1. As6Cr2O15 (Ccc2): ML-r2SCAN effective g_33 along the optimum direction 115 mV m/N
2. Cs2RbThPt2O4 (I4mm): ML-r2SCAN+SOC E_g (r2SCAN+SOC) 0.6 eV
3. LaPt4Mo2 (I4/mmm): ML-r2SCAN intensity reflection coefficient at 450 nm 56 %
4. MgSb2O4 (P42/mbc), Fe at the Mg position (FeMg), in the growth that favours it most: ML-r2SCAN with HSE06 band edges (remark: further charges may be stable) defect formation energy at the valence band maximum (q = +2) -1.4 eV